Machine-learning estimates, not calculations

{"formula": "P63mc AlN(10-10) on Pbcn CaNb2O6(100)", "xc": "ML-predicted r²SCAN+rVV10", "work of separation (WoS) [J m⁻²]": 1.1}
{"formula": "Pnma LaAsTe(100) on P4/mmm Ca3BN3(110)", "xc": "ML-predicted r²SCAN+rVV10", "work of separation (WoS) [J m⁻²]": 0.85}